Rough figures, taken from calculations and perturbed at random

1. TiC, N_C + V_C complex, rock-salt: approximate r2SCAN migration energy (in all three dimensions) 4.04 eV
2. SnO2, -5 state of vacancy-assisted Y on Sn sites (with V_Sn), rutile: approximate HSE06 (remark: r2SCAN's barrier changed by -0.40 eV from the smaller supercell to the larger, so it may not be converged in the cell's size; The guest and the vacancy have formal charges of one sign, so they may repel, and be kept together only by the definition) migration barrier (in all three dimensions) 2.04 eV